Estimates, from a fitted model

# ML-estimated transverse sound speed [km/s]; ML-estimated formation enthalpy [eV/atom]; ML-estimated atomic volume [Å³]
Sr0.7Ca0.3AgAs 2.42 -0.81 23.4
Bi19Se9 1.47 -0.18 31.1
V5W2Se9 2.40 -0.77 18.44
Co2.8Fe0.2Ir 2.81 0.01 12.11
CuCdGaTe3 1.84 -0.39 29.0
Tb3O 2.16 -1.56 22.7
dipotassium pentaselenide (K2Se5) [P212121] 1.56 -0.63 30.1
Cu0.9Ag0.1 2.25 0.02 12.35
SnP0.25Fe2As1.75 2.63 -0.20 16.46
Na3Y4 1.95 0.02 36.0
Yb0.75Hf0.25PTe3 [R-3] 1.63 -0.71 30.2
Ba0.42Co4Sb11.05Sr0.95 2.59 -0.28 23.0
PdBr4 1.23 -0.26 28.5
La2BeO4 3.18 -3.54 13.23
CoNiSb 2.47 -0.17 14.38
HgCl2O6 1.40 -0.18 15.77
Ti0.75Fe0.25B1.97 6.9 -0.86 8.30
Ba0.92Ni4Sb9.68Ga2.32 2.43 -0.35 22.6
Ag3IO 1.28 -0.27 20.3
Sb2NbZnNi2 2.60 -0.37 17.55
Dy3CrC 2.44 -0.28 22.0
MnAuP 1.95 -0.27 16.40
Ag2S0.9Se0.1 1.15 -0.12 19.35
LuNi0.56Co0.44Sb 2.43 -0.81 20.0
GaSiTe3 1.70 -0.30 29.6
Ta0.99Co0.01 2.04 -0.03 18.06
TiMo2N 4.07 -0.77 12.51
Cu2ReO4 1.62 -1.17 14.27
Br2Xe 1.08 -0.10 38.1